Machine-learning estimates, not calculations

Sn$_{2}$S$_{3}$(001) on XeF$_{3}$(10$\bar{1}$) was studied in ML-estimated r²SCAN+rVV10, where its ideal work of separation (W$_{sep}$) equals 0.2 J m-2. Ta$_{3}$Al$_{2}$C(110) on Fe$_{3}$O$_{4}$(110) was studied in ML-estimated r²SCAN+rVV10, where its ideal work of separation (W$_{sep}$) equals 3.3 J m-2. Within ML-estimated r²SCAN+rVV10, LaZn$_{5}$(0001) on TmTl(111) is found to have an ideal work of separation (W$_{sep}$) of 2.5 J m-2. Within ML-estimated r²SCAN+rVV10, LaZn$_{5}$(0001) on Au(111) is found to have an ideal work of separation (W$_{sep}$) of 2.8 J m-2. Within ML-estimated r²SCAN+rVV10, BaGeO$_{3}$(001) on NiO(100) is found to have an ideal work of separation (W$_{sep}$) of 0.9 J m-2. Ti$_{2}$GaN(0001) on RbLuO$_{2}$(0001) was studied in ML-estimated r²SCAN+rVV10 (remark: this method failed a lab check: work of separation), where its ideal work of separation (W$_{sep}$) equals 0.5 J m-2. Within ML-estimated r²SCAN+rVV10, Pm-3n Cr3Si(100) on I41/amd Zr9S2(001) is found to have an ideal work of separation (W$_{sep}$) of 4.1 J m-2. Within ML-estimated r²SCAN+rVV10, Nb$_{3}$Ge(110) on In$_{2}$O$_{3}$(110) (remark: this method failed a lab check: work of separation) is found to have an ideal work of separation (W$_{sep}$) of 3.7 J m-2. Within ML-estimated r²SCAN+rVV10, ZrSiSe(001) on Cu$_{3}$TaSe$_{4}$(100) (remark: this method failed a lab check: work of separation) is found to have an ideal work of separation (W$_{sep}$) of 0.5 J m-2. Within ML-estimated r²SCAN+rVV10, Sm(0001) on rhombohedral Al$_{2}$O$_{3}$(0001) (remark: this method failed a lab check: work of separation) is found to have an ideal work of separation (W$_{sep}$) of 1.9 J m-2. LiPd(10$\bar{1}$0) on HfSiO$_{4}$(100) was studied in ML-estimated r²SCAN+rVV10 (remark: this method failed a lab check: work of separation), where its ideal work of separation (W$_{sep}$) equals 1.1 J m-2. Within ML-estimated r²SCAN+rVV10, Ti$_{2}$O(0001) on RuAl(110) is found to have an ideal work of separation (W$_{sep}$) of 5.2 J m-2. Within ML-estimated r²SCAN+rVV10, ScPt$_{3}$(100) on ZnF$_{2}$(110) (remark: this method failed a lab check: work of separation) is found to have an ideal work of separation (W$_{sep}$) of 1.4 J m-2. Within ML-estimated r²SCAN+rVV10, Sr(0001) on CuAu$_{3}$(111) is found to have an ideal work of separation (W$_{sep}$) of 2.3 J m-2. Ga$_{2}$AsP(001) [zincblende (100)] on tetragonal HfO$_{2}$(001) was studied in ML-estimated r²SCAN+rVV10, where its ideal work of separation (W$_{sep}$) equals 0.6 J m-2. Within ML-estimated r²SCAN+rVV10, Pm-3m Ti3AlN(100) on P-3m1 PtTe2(0001) is found to have an ideal work of separation (W$_{sep}$) of 1.4 J m-2.